CaMo6Te8 in R-3, no. 148, V(Mo)^×, under molybdenum-rich conditions; ML-r2SCAN; formation energy: 1.84 eV
Ba2BiS5Tl in Cmc21, no. 36, V(S)^×, under sulfur-rich conditions; ML-r2SCAN+rVV10; formation energy: 1.09 eV
O8ThTi3 in P-4m2, no. 115, V(Th)^×, under thorium-rich conditions; ML-r2SCAN; formation energy: 15.09 eV
LaRu2Ge2 in I4/mmm, neutral Ge vacancy, Ge-rich; ML-r2SCAN; formation energy: 4.18 eV
As2Hf5In4Pt6Ta in C2, no. 5, V(In)^×, under indium-rich conditions; ML-r2SCAN; formation energy: 3.04 eV
Ge3N4 in Fd-3m, no. 227, V(Ge)^×, under germanium-rich conditions; ML-r2SCAN; formation energy: 6.96 eV
Co4Hf2O12Pb in P-1, no. 2, V(O)^×, under oxygen-rich conditions; ML-r2SCAN; formation energy: 1.93 eV
Co6MnP4 in P-6m2, no. 187, V(Mn)^×, under manganese-rich conditions; ML-r2SCAN; formation energy: 1.00 eV
ClInO3Te in P21/c, no. 14, V(O)^×, under oxygen-rich conditions; ML-r2SCAN+rVV10; formation energy: 3.29 eV
Ag3S6SnY2 in C2/m, no. 12, V(S)^×, under sulfur-rich conditions; ML-r2SCAN; formation energy: 1.61 eV
ThOs2P2 in P3221, neutral Os vacancy, Os-rich; ML-r2SCAN; formation energy: 1.26 eV
CsBa7Ir12Se36(Se2) in R3, neutral Se vacancy, Se-rich; ML-r2SCAN; formation energy: 0.34 eV
CaO4V2 in P21/c, no. 14, Va(O)^×, under oxygen-rich conditions; ML-r2SCAN+U; formation energy: 5.99 eV
Ta2Pd3S8 in Pbam, neutral S vacancy, S-rich; ML-r2SCAN; formation energy: 2.14 eV
AgNiRh in Pnma, no. 62, V(Rh)^×, under rhodium-rich conditions; ML-r2SCAN; formation energy: 1.14 eV
CaN2Si in Pmmn, no. 59, V(Ca)^×, under calcium-rich conditions; ML-r2SCAN; formation energy: 5.93 eV
ZrBeFe2Co2Si3 in I4/mmm, neutral Zr vacancy, Zr-rich; ML-r2SCAN; formation energy: 4.28 eV
AgLa2Ni in P-4m2, no. 115, V(La)^×, under lanthanum-rich conditions; ML-r2SCAN; formation energy: 1.84 eV
Ba8As4Br3I in R-3m, neutral Br vacancy, Br-rich; ML-r2SCAN+rVV10; formation energy: 4.33 eV
TmAgW2O8 in I-4, neutral W vacancy, W-rich; ML-r2SCAN; formation energy: 12.00 eV
Ca5O12Ta3 in P1, no. 1, V(O)^×, under oxygen-rich conditions; ML-r2SCAN; formation energy: 6.16 eV
Al2Ge4Ni3Os in P-4m2, no. 115, V(Al)^×, under aluminum-rich conditions; ML-r2SCAN; formation energy: 1.28 eV
PtTi in Cmcm, no. 63, V(Pt)^×, under platinum-rich conditions; ML-r2SCAN; formation energy: 3.24 eV
Br6LaNaZn in P-31c, no. 163, V(Na)^×, under sodium-rich conditions; ML-r2SCAN+rVV10; formation energy: 4.77 eV